# ML estimates for possibly hypothetical materials (not calculations)

[an ML model of a dielectric-dependent hybrid+SOC] β-AlIn0.25Ga0.75O3/β-Al1.5In0.5O3 on β-Al0.75Ga1.25O3(−201) (remark: this method failed a lab check): conduction band step from the first layer to the second layer = 0.34 eV
[an ML model of a dielectric-dependent hybrid+SOC] β-Al₁.₅In₀.₂₅Ga₀.₂₅O₃/β-Al₀.₂₅In₀.₂₅Ga₁.₅O₃ heterojunction grown on β-Al₀.₇₅Ga₁.₂₅O₃(010) (remark: this method failed a lab check): conduction band step from the first layer to the second layer = -1.01 eV
[an ML model of a dielectric-dependent hybrid+SOC] KTaO3/SrSn0.75Ti0.25O3 on SrSnO3(001) (remark: this method failed a lab check): conduction band step from the first layer to the second layer = 1.08 eV
[an ML model of a dielectric-dependent hybrid+SOC] β-Al0.75Ga1.25O3/β-Al1.5In0.5O3 on β-Al0.25In0.25Ga1.5O3(010) (remark: this method failed a lab check): conduction band step from the first layer to the second layer = 0.08 eV
[an ML model of a dielectric-dependent hybrid+SOC] KNbO3/Ba0.5Pb0.5HfO3 on Ba0.5Pb0.5HfO3(001) (remark: this method failed a lab check): conduction band step from the first layer to the second layer = 1.87 eV
[an ML model of a dielectric-dependent hybrid+SOC] SrZr₀.₂₅Sn₀.₇₅O₃/Ba₀.₅Pb₀.₅TiO₃ heterojunction grown on SrHfO₃(001) (remark: this method failed a lab check): conduction band step from the first layer to the second layer = -1.31 eV
[an ML model of a dielectric-dependent hybrid+SOC] LaAlO₃/SrZr₀.₇₅Hf₀.₂₅O₃ heterojunction grown on Sr₀.₅Pb₀.₅TiO₃(001) (remark: this method failed a lab check): conduction band step from the first layer to the second layer = 0.09 eV
[an ML model of a dielectric-dependent hybrid+SOC] KTa₀.₅Nb₀.₅O₃/NaTaO₃ heterojunction grown on KNbO₃(001) (remark: this method failed a lab check): conduction band step from the first layer to the second layer = 0.69 eV
[an ML model of a dielectric-dependent hybrid+SOC] β-In0.25Ga1.75O3/β-In0.5Ga1.5O3 on β-Al0.25Ga1.75O3(001) (remark: this method failed a lab check): conduction band step from the first layer to the second layer = -0.19 eV
[an ML model of a dielectric-dependent hybrid+SOC] Ba₀.₅Pb₀.₅ZrO₃/KTa₀.₂₅Nb₀.₇₅O₃ heterojunction grown on PrScO₃(001) (remark: this method failed a lab check): conduction band step from the first layer to the second layer = -1.71 eV
[an ML model of a dielectric-dependent hybrid+SOC] PbTiO₃/AgNbO₃ heterojunction grown on SrTiO₃(001) (remark: this method failed a lab check): conduction band step from the first layer to the second layer = -0.50 eV
[an ML model of a dielectric-dependent hybrid+SOC] NaSbO₃/BaZrO₃ heterojunction grown on Ba₀.₅Sr₀.₅Sn₀.₅Ge₀.₅O₃(001) (remark: this method failed a lab check): conduction band step from the first layer to the second layer = 2.55 eV
[an ML model of a dielectric-dependent hybrid+SOC] SrSnO₃/KTa₀.₅Nb₀.₅O₃ heterojunction grown on SrZrO₃(001) (remark: this method failed a lab check): conduction band step from the first layer to the second layer = -0.30 eV
[an ML model of a dielectric-dependent hybrid+SOC] BaHf₀.₇₅Ge₀.₂₅O₃/BaSn₀.₅Ge₀.₅O₃ heterojunction grown on SrZr₀.₅Hf₀.₅O₃(001) (remark: this method failed a lab check): conduction band step from the first layer to the second layer = -3.77 eV
[an ML model of a dielectric-dependent hybrid+SOC] BaZr₀.₂₅Ti₀.₇₅O₃/BiScO₃ heterojunction grown on KNb₀.₅Sb₀.₅O₃(001) (remark: this method failed a lab check): conduction band step from the first layer to the second layer = 0.97 eV
[an ML model of a dielectric-dependent hybrid+SOC] PbSnO3/KTa0.5Sb0.5O3 on KTa0.5Nb0.5O3(001) (remark: this method failed a lab check): conduction band step from the first layer to the second layer = 0.91 eV
[an ML model of a dielectric-dependent hybrid+SOC] β-Al₀.₇₅In₀.₅Ga₀.₇₅O₃/β-Al₀.₂₅In₀.₂₅Ga₁.₅O₃ heterojunction grown on β-Al₁.₂₅In₀.₂₅Ga₀.₅O₃(2̄01) (remark: this method failed a lab check): conduction band step from the first layer to the second layer = -0.06 eV
[an ML model of a dielectric-dependent hybrid+SOC] LaGaO₃/Ca₀.₅Pb₀.₅SnO₃ heterojunction grown on LaGaO₃(001) (remark: this method failed a lab check): conduction band step from the first layer to the second layer = -1.46 eV
[an ML model of a dielectric-dependent hybrid+SOC] β-AlGaO₃/β-AlIn₀.₅Ga₀.₅O₃ heterojunction grown on β-Al₀.₇₅Ga₁.₂₅O₃(010) (remark: this method failed a lab check): conduction band step from the first layer to the second layer = -1.20 eV
[an ML model of a dielectric-dependent hybrid+SOC] SrSnO₃/SrTiO₃ heterojunction grown on Sr₀.₅Pb₀.₅Ti₀.₇₅Ge₀.₂₅O₃(001) (remark: this method failed a lab check): conduction band step from the first layer to the second layer = -0.23 eV
[an ML model of a dielectric-dependent hybrid+SOC] LaScO₃/PbTiO₃ heterojunction grown on CaZrO₃(001) (remark: this method failed a lab check): conduction band step from the first layer to the second layer = -2.78 eV
[an ML model of a dielectric-dependent hybrid+SOC] Ba₀.₅Ca₀.₅Hf₀.₂₅Sn₀.₇₅O₃/K₀.₅Na₀.₅TaO₃ heterojunction grown on KNbO₃(001) (remark: this method failed a lab check): conduction band step from the first layer to the second layer = -0.99 eV
[an ML model of a dielectric-dependent hybrid+SOC] KNbO3/K0.5Na0.5SbO3 on NdGaO3(001) (remark: this method failed a lab check): conduction band step from the first layer to the second layer = -0.89 eV
[an ML model of a dielectric-dependent hybrid+SOC] β-Al0.75Ga1.25O3/β-Al0.25In0.25Ga1.5O3 on β-Al0.75In0.25GaO3(001) (remark: this method failed a lab check): conduction band step from the first layer to the second layer = -0.62 eV